Machine-learning estimates, not calculations

| compound | method | remark | result |
|---|---|---|---|
| SrZn2P2(0001) [P-3m1] on top of Ba2HfS4(110) [I4/mmm] | surrogate r2SCAN+rVV10 | - | separation work 0.47 J/m^2 |
| C2/m As2Te3(001) on Pmc21 AlGaN2(100) [wurtzite (11-20)] | surrogate r2SCAN+rVV10 | - | separation work 0.71 J/m^2 |
| I4/mmm K2HgO2(001) on Fd-3m Si(111) | surrogate r2SCAN+rVV10 | - | separation work 0.44 J/m^2 |
| Y2C3(100) [I-43d] on top of LaSF(101) [P4/nmm] | surrogate r2SCAN+rVV10 | this method failed a lab check: work of separation | separation work 1.55 J/m^2 |
| CaTi2O4(001) [Cmcm] on top of Au(111) [Fm-3m] | surrogate r2SCAN+rVV10 | - | separation work 2.07 J/m^2 |
| Zr(0001) on SiO2(0001) (quartz structure) | surrogate r2SCAN+rVV10 | this method failed a lab check: a work of adhesion's change between two substrates | ideal work of separation (W_sep) 0.45 J/m^2 |
| LaFeO3(100) [Pnma] on top of ZnSe(110) [F-43m] | surrogate r2SCAN+rVV10 | - | separation work 1.21 J/m^2 |
| Mo5Si3(110) [I4/mcm] on top of Ru(10-10) [P63/mmc] | surrogate r2SCAN+rVV10 | - | separation work 5.07 J/m^2 |